Estimates, from a fitted model

Columns: ML-estimated enthalpy of formation [eV atom⁻¹]; ML-estimated Debye temperature [kelvin]; ML-estimated compression modulus [GPa]
Mn3Ca2Sb2O11 | -2.26 492 140
Sr3Ga3N5 | -0.79 396 100
Sm4Ge4MoO17 | -2.75 418 130
Rb3As4 | -0.49 160 16
Li2Ir | -0.22 315 90
Zr2.86N3.77O0.23 (I-43d, #220) | -1.85 576 220
CuHfF6 | -3.20 260 18
SbIO | -0.93 157 26